Estimated by a model fitted to DFT

Within ML-predicted DFT (r2SCAN), W migration by the interstitial mechanism in HfO2 [Pca21] (polar orthorhombic, charge +1) is found to have a migration barrier of 2.61 eV. Within ML-DFT (r2SCAN), $\mathrm{S_{i}}$ diffusion in rutile GeO$_2$ [P4$_2$/mnm] (q = -2) is found to have a migration barrier of 0.66 eV.